The numbers that follow are not calculations or measurements: all are machine-learned estimates of what the specified method would give. Some random noise has been added.

For a system consisting of a layer of Cu(001) on a substrate of TaN-ended Ta2N(-12-11) (ε-Fe2N structure) with 11.8 Mg atoms per square nanometre sandwiched between them (remark: not checked against measurements), the ML-predicted r2SCAN work of separation after relaxation is 2.16 J/m2.
Note that the ML-predicted HSE06 pair binding energy (energy of the isolated neutral defects minus that of the neutral pair) for the Cu_i defect as a nearest neighbour of substitutional In on the Si site in Si is 1.7 eV.
Within the ML-predicted HSE06 approximation, the pair binding strength (energy by which the neutral pair lies below its separate neutral constituents) for the H-on-O substitution paired with substitutional Pd on the Ga site at nearest-neighbour distance in Ga2O3 (C2/m) takes the value about -0.1 eV.
The ML-predicted HSE06 number for the pair binding energy of a defect pair in silicon with the Sb_Si substitutional defect next to substitutional Pd on the Si site (remark: all defects neutral) is 1.3 eV.
